Properties predicted by machine learning for real and hypothetical materials (not simulated directly)

Li3P4S3Br3 (space group Pnma) was studied in ML-DFT-r2SCAN, where its hole mass equals 2.70 m_e. Cu2P2O7 (space group P-1) was studied in ML-DFT-r2SCAN, where its hole mass equals 11.1 m_e. Within ML-DFT-r2SCAN, Zn6SnO8 (space group Fm-3m) is found to have a hole mass of 1.51 m_e. Within ML-r2SCAN+U, MgV2(PS4)2(SH)2 (space group P-1, triclinic) is found to have a hole mass of 5.2 m_e. BaMn2Se3 (space group Cmcm, orthorhombic) was studied in ML-DFT-r2SCAN, where its hole mass equals 1.33 m_e. Pb3(IO3)2Cl4 (space group C2/c, monoclinic) was studied in ML-DFT-r2SCAN, where its hole mass equals 3.5 m_e. RbK2Yb(PO4)2 (space group P-3m1, trigonal) was studied in ML-DFT-r2SCAN, where its hole mass equals 8.8 m_e. Mg2As2Se6 (space group R-3, rhombohedral) was studied in ML-r2SCAN+rVV10, where its hole mass equals 1.17 m_e.